At the ML-DD-RSH-CAM level, substitutional antimony on the tin site in MgSn2O5 (#63) (remark: further charges may be stable) shows a (0/1+) defect level above the top of the valence band of 5.24 eV.